This document contains no calculations or measurements, only machine-learned estimates of what each named method would give. Some random noise has been added.

Density functional theory with surrogate HSE06 puts the pairing energy (positive if bound) for neutral defects for the bismuth–germanium complex (BiSe–GeW) in 2H-tungsten(IV) selenide at 0.6 eV.
Evaluating the binding energy (positive if they attract) (between neutral defects) for the Nb-Ni pair (Nb_Ge–Ni_Ge) in diamond-cubic germanium with surrogate HSE06 gives 1.7 eV.
The binding energy (drop in energy from two distant neutral defects to one neutral pair) that surrogate HSE06 assigns to rhenium substituting for Te and the chromium adatom side by side in monolayer MoTe$_2$ is 1.3 eV.
Surrogate r2SCAN puts the relaxed work of adhesion for Ru(0001) on BaO-terminated BaZrO$_3$(001) with 7.6e14 chlorine atoms per square centimetre where the two meet (remark: not checked against measurements) at 0.36 J/m2.
With the surrogate HSE06 functional, the binding energy (positive if they attract) (between neutral defects) for a defect pair of a gold dopant on a silicon site and a nitrogen dopant on a germanium site (Au_Si–N_Ge) in zinc blende Si0.5Ge0.5 (chemically ordered alloy) works out to about 1.98 eV.
Surrogate HSE06 predicts the pairing energy for neutral pair from neutral constituents (> 0 is attractive) for a Mo interstitial defect adjacent to a Mn interstitial defect in zircon (ZrSiO₄) to be 0.8 eV.
Estimated segregation energy per atom (most stable interface position minus a position inside the semiconductor) for the ZrSi$_2$ (C49)/Ge(110) interface with a single magnesium atom replacing Ge (remark: an idealized interface) (surrogate r2SCAN): -1.6 eV.
Surrogate HSE06 puts the cluster binding energy (isolated neutral vacancy and dopants minus the neutral cluster) for a vacancy decorated with one Mg and one Se on adjacent substitutional sites in Si at 5.2 eV.
Surrogate r2SCAN relaxed separation energy per unit area for ReB$_2$(10$\bar{1}$0) coated with Ir(111), with zirconium at a coverage of 1/4 ML at the boundary (remark: not checked against measurements): 3.6 J/m2.
At the surrogate r2SCAN level, the solute segregation energy (energy with the dopant at its preferred interface site less that with it in the semiconductor) for an interstitial carbon atom at the ScIn$_3$ (relaxed from COD 1539387)/Si(001) interface (remark: an idealized interface) is -2.73 eV.
For the Au(001)-on-PtCoO$_2$(01$\bar{1}$2) interface carrying oxygen impurities at 8.1e14 cm⁻² (remark: not checked against measurements), the relaxed work of adhesion at the surrogate r2SCAN level of theory is 1.0 J/m2.
The table lists the surrogate HSE06 binding energy for neutral pair from neutral constituents (positive = bound) for Re on Si's site next to interstitial Fe in diamond cubic Si (Fd-3m) as 1.84 eV.
Next is the Mo(110)/Co-terminated CoSi(111) interface after the addition of 1.1e15 atoms/cm² of sulfur (remark: not checked against measurements), where surrogate r2SCAN puts the impurity-modified work of separation at 0.56 J/m2.
Property: complex binding energy (positive = bound) for neutral defects; system: the complex formed by a substitutional sodium dopant and a substitutional chromium dopant in germanium; surrogate HSE06 value: 1.15 eV.
